Estimates, from a fitted model

ML-estimated Debye temperature [K]:
Sr5P3: 261
ScVFe11: 426
cubic Pr0.33Nd0.67Al2 (#227): 362
YZrSi: 348
CrGa2: 330
CeGa4Ni: 300
PtSi2: 361
RbTiCuTe3: 162
LaSi3Au: 358
NaZn: 208
LaMg0.19Ba0.81NiO4: 360
Cr0.77In0.23N: 598
AgLiNiTaO4F: 349
MgZnGe2P4: 415
Pr0.98Sb0.81Te1.11Se0.1: 221
cubic SeCr2 (#227): 295